crystal & space group & functional & modulus of elasticity in shear [GPa] \\
\hline
Al$_7$LaNi$_5$ & Imm2, no. 44 & ML-DFT (r2SCAN) & 82 \\
AgHg$_{18}$NaRb$_7$S$_{25}$Sb & P1, no. 1 & ML-r2SCAN+rVV10 & 9 \\
CdGaSbO$_5$ & No. 15 & ML-DFT (r2SCAN) & 55 \\
CHf$_2$Nb & R$\bar{3}$m, no. 166 & ML-DFT (r2SCAN) & 64 \\
Li$_3$Mn$_2$PuS$_6$ & C2/m, no. 12 & ML-DFT (r2SCAN) & 30 \\
Bi$_3$In$_8$Se$_2$Te$_{10}$ & P$\bar{3}$m1, no. 164 & ML-r2SCAN+rVV10 & 14 \\
MgN$_2$Zr$_2$ & R$\bar{3}$m, no. 166 & ML-DFT (r2SCAN) & 66 \\
Bi$_2$La$_6$Mg$_3$Se & R3m, no. 160 & ML-r2SCAN+rVV10 & 24 \\